Estimates, from a fitted model

Columns: ML-estimated band gap [electron volts]; ML-estimated bulk modulus [GPa]; ML-estimated θ_D [K]
NaZn₄Bi₃O₉ 2.8 69 284
orthorhombic RbPbCl₂.₆₅Br₀.₃₅ (Pnma, #62) 3.1 20.0 147
Ga₀.₆Al₀.₄I₃ 3.0 9.8 107
Na₂CdSnS₃.₉O₀.₁ 2.5 30.4 207
SrCdGe₀.₉₇Sn₀.₀₃S₄ 3.1 40.9 254
Cs2SnI5.63Cl0.37 1.3 10.3 99.8
Al₃TmC₃ 1.2 163 671
Nb₃KSi₂O₁₂ 3.8 90 489
KCAs (Pnma) 2.7 15.9 180
MgSr₂N₂ 1.7 70 353
Co₆Sm₅S₇O₄ 0.67 95 299
AgSb2Br3O13 2.7 34.3 244
LiB₂.₉₅O₀.₀₅ 2.0 115 1030
LaNaGeSe₄ 2.4 28.1 191
Mg₀.₈₃Hg₀.₁₇S 3.0 62 322
Ba₀.₈Zn₀.₂Ga₂Se₄ 2.9 34.7 216
Al₂Pb₃N₆ 1.3 102 312
Mn₀.₅₅Zn₀.₄₅SiN₂ 3.8 197 696
In₁.₉₉Zn₀.₀₁O₃ 3.3 181 419
Ba₁.₈₁₂H₂.₆₁₈Br₀.₉Cl₀.₁ 3.1 28.7 227
W₂BiPrO₉ 3.3 93 308
Bi₂Ta₂BaSe₉ 0.9 37.8 173
FeGdSbO 0.26 80 268
Cs2AgBi0.66As0.34Cl6 2.7 27.1 165
Ba2P4(RuS6)3 1.5 29.2 251
Sb2S1.9Se1.1 (Pnma) 1.4 28.4 199
SbH₃O 3.2 10.1 197
In₂Tl₂TeS₃ 1.9 29.4 155
Rb2Sn3(SbSe5)2 1.6 19.0 155
As₂Ca₃ 1.6 44.5 296
Al₀.₇₃Ga₀.₂₇As₀.₅₅₉Sb₀.₄₄₁ 1.5 66 327
GaSrGeH 0.76 50.0 334